# Neural-network predictions for known or invented materials

Calculations on AgGaS<sub>2</sub>(101) [I-42d] covered by LiZn(100) [Fd-3m] with ML-r2SCAN+rVV10 with HSE06 band edges (remark: this method failed a lab check) yield a Schottky barrier height for electrons of 0.57 eV.